{"compound": "orthorhombic Y₂Pt₄Zn₃", "space_group": "Cmce, no. 64", "method": "ML-r2SCAN meta-GGA", "E_f [eV atom⁻¹]": -0.94}
{"compound": "amorphous SiO2/HfO2 with an oxide layer of 75% Be and 25% Bi", "method": "ML-r2SCAN meta-GGA", "remark": "a learned potential made the glass; this method failed a lab check; the HfO2 is largely crystalline", "V_th shift [V]": -0.178}
{"compound": "Y8SnRu3O21", "space_group": "C2", "system": "(100) surface", "method": "ML-r2SCAN meta-GGA", "surface energy γ [J/m^2]": 1.41}
{"compound": "rhombohedral CoPdO₂", "space_group": "R-3m, no. 166", "system": "cobalt–palladium anti-site defect pair, charge: 0", "method": "ML-r2SCAN+U", "total energy change on exchanging the positions of two nearby atoms [eV]": 3.31}
{"compound": "hexagonal YSb", "space_group": "P6₃/mmc, no. 194", "method": "ML-r2SCAN meta-GGA", "G [GPa]": 35.0}
{"compound": "rhombohedral KCu₂(IrO₃)F₂", "space_group": "R32, no. 155", "method": "ML-r2SCAN meta-GGA", "G [GPa]": 26.4}
{"compound": "monoclinic BiGa₂AlSe₆", "space_group": "C2/c, no. 15", "method": "ML-r2SCAN+rVV10", "remark": "without LO-TO splitting", "maximum zone-center phonon frequency (no LO-TO splitting) [cm^-1]": 394}
{"compound": "a-SiTaYON (20.5 at.% Si, 9.3 at.% Ta, 7.4 at.% Y, 37.7 at.% O and 25.1 at.% N)", "method": "ML-r2SCAN meta-GGA", "remark": "a learned potential made the glass", "formation energy [eV atom⁻¹]": -2.28}
{"compound": "monoclinic K₄CdAsP", "space_group": "P2₁/m, no. 11", "system": "temperature: 300", "method": "ML-r2SCAN meta-GGA", "direction-averaged phonon thermal conductivity of the isotopically pure crystal at 300 K from the Boltzmann transport equation with r2SCAN [W/m·K]": 0.68}
{"compound": "Ga2Zr2GeO6(BO3)2", "space_group": "C2", "system": "(10-1) surface", "method": "ML-r2SCAN meta-GGA", "surface energy γ [J/m^2]": 1.18}
{"compound": "BaₓSr₁₋ₓHfO₃ (x = 0.5)–LaScO₃ heterointerface on a (001) SrZr₀.₂₅Sn₀.₇₅O₃ substrate", "method": "an ML model of a dielectric-dependent hybrid + spin-orbit coupling", "remark": "this method failed a lab check", "valence band lineup (Ba₀.₅Sr₀.₅HfO₃ measured from LaScO₃) [eV]": -0.49}
{"compound": "rhombohedral CoAl₇O₁₂", "space_group": "R-3, no. 148", "system": "(0001) surface plane, from the bulk band edges", "method": "ML-r2SCAN meta-GGA", "ionisation energy [eV]": 6.45}